Rough figures, taken from calculations and perturbed at random

Crystal & Symmetry & System & Functional & Remark & Result \\
\hline
monoclinic ZrO2 & - & Ga_Zr substitution & approximate HSE06 & the host may rearrange around Ga_Zr(+1); the host may rearrange around Ga_Zr(+2) & location of ε(+2/+1) above the valence band edge 0.38 eV \\
β-Si3N4 & - & C on Si's site next to a vacancy of N & approximate HSE06 & C_Si–v_N can rearrange into a lower defect & location of ε(+3/+1) above the valence band edge 0.67 eV \\
wurtzite AlN & P63mc & Hf on Al's site next to Li on Al's site & approximate HSE06 & - & thermodynamic charge transition level (+1/0) from the valence band 0.71 eV \\
monoclinic HfO2 & - & nearest-neighbor pair of Y replacing a Hf atom and Ta on the Hf site & approximate HSE06 & - & ε(-1/-2) above the valence band maximum 5.62 eV \\
4H-SiC & P63mc & complex of S substituting for C and the S-on-C substitution at nearest-neighbour separation & approximate HSE06 & - & +2/+1 charge-state transition energy above the VBM 2.51 eV \\
HfZrO4 & Pc & C occupying one O site and C on the O sublattice side by side, an ordered alloy & approximate HSE06 & a level of C_O–C_O may be missing & transition level above valence band (0/-2) 3.4 eV \\
wurtzite GaN & P63mc & F_N-Mn_Ga complex & approximate HSE06 & - & transition level above valence band (+2/+1) 0.34 eV \\
orthorhombic Si2N2O & - & vacancy of O next to interstitial H & approximate HSE06 & - & -1/-2 level relative to the VBM 6.55 eV \\
alpha-quartz SiO2 & P3221 & As at a site normally held by Si and C occupying one O site side by side & approximate HSE06 & As_Si–C_O can rearrange into a lower defect & 0/-1 thermodynamic level (from VBM) 5.89 eV \\
α-Al2O3 & - & one Ti atom in place of a host Al atom next to one Ca atom in place of a host Al atom & approximate HSE06 & - & position of the +1/0 level above the VBM 0.39 eV \\
A-La2O3 & - & N on O's site next to a vacancy of La & approximate HSE06 & - & +2/+1 level, VBM-referenced 2.47 eV \\
rutile GeO2 & - & Si_Ge-V_Ge pair & approximate HSE06 & Si_Ge–v_Ge can rearrange into a lower defect & location of ε(-2/-3) above the valence band edge 1.71 eV \\
β-Ga2O3 & C2/m & aluminum replacing a gallium atom next to a gallium vacancy & approximate HSE06 & Al_Ga–v_Ga can rearrange into a lower defect & transition level above valence band (0/-1) 1.31 eV \\
SiGe, ordered as zinc blende (the real alloy is random) & - & missing Ge atom beside substitutional P on the Si sublattice & approximate HSE06 & P_Si–v_Ge(+1) can rearrange into a lower defect; P_Si–v_Ge(0) can rearrange into a lower defect; at or just beyond a band edge in HSE06 & ε(+1/0) − E_V -0.38 eV \\
fluorite CaF2 & - & complex of the calcium vacancy and an extra, interstitial fluorine atom & approximate HSE06 & v_Ca–F_i(-3) may not be converged & energy of the -2/-3 transition above the valence band top 3.59 eV \\
cuprite Cu2O & - & Cl_O-Zn_Cu pair & approximate HSE06 & the host may rearrange around Cl_O–Zn_Cu(-1); the host may rearrange around Cl_O–Zn_Cu(-2) & -1/-2 level, VBM-referenced 1.92 eV \\
wurtzite BeO & - & B on Be's site next to F on O's site & approximate HSE06 & B_Be–F_O can rearrange into a lower defect & transition level above valence band (+2/+1) 5.57 eV \\
zinc-blende GaAs & F-43m & Sn at a site normally held by Ga paired with the As vacancy at nearest-neighbour distance & approximate HSE06 & Sn_Ga–v_As can rearrange into a lower defect & transition level above valence band (+2/0) 0.9 eV \\
h-BN & - & Si on B's site next to a vacancy of B & approximate HSE06 & - & (0/-1) level measured from the valence band maximum 3.27 eV \\
diamond cubic Si & Fd-3m & Au on Si's site next to Sb on Si's site & approximate HSE06 & - & thermodynamic +1/0 level above the valence band 0.57 eV \\
bulk 2H-MoS2 & - & Re_Mo substitution & approximate HSE06 & the donor level of Re_Mo is probably too deep & location of ε(+1/0) above the valence band edge 1.13 eV \\
cubic In2O3 & - & complex of a Hf atom occupying an In site and a vacancy on the O site & approximate HSE06 & - & +3/+2 level relative to the VBM 2.48 eV \\
crystalline InGaZnO4, with Ga and Zn ordered in rows & - & O vacancy paired with the O vacancy & approximate HSE06 & v_O–v_O(+4) may not be converged & transition level above valence band (+4/+2) 1.45 eV \\
C & Fd-3m & B on the C site next to N in place of one C atom & approximate HSE06 & - & ε(0/-1) − E_V 4.91 eV \\